{"formula": "EuO2PaS2", "sg": "R-3m", "case": "W_Pa center, in the growth regime where the defect forms most readily", "xc": "ML-r²SCAN with HSE06 band edges", "remark": "further charges may be stable", "defect formation energy at mid-gap [eV]": 1.4}